Estimates for ideal, clean interfaces

Pb(111) on WSi-ended W5Si3(110) (W5Si3 structure) by ML-estimated r2SCAN+rVV10 (remark: this method has passed no lab check, and failed one on pairs that react) → work of interfacial separation per unit area 2.1 J m-2
film of hexagonal Ta3AlC2(0001) on rhombohedral Y2C(10-14) by ML-estimated r2SCAN+rVV10 → interface separation energy 3.1 J m-2